# Output of a DFT surrogate for possibly hypothetical materials

Compound; Theory; Remark; Result
orthorhombic AlGaN2(010) [wurtzite (10-10)]/tetragonal CaZnF4(112) heterojunction; ML-r2SCAN+rVV10 with HSE06 band edges; -; valence offset (film less substrate) 3.3 eV
P63/mmc Hf(0001) on C2/c GdNbO4(110); ML-r2SCAN+rVV10; this method failed a lab check; work of separation 1.8 J/m²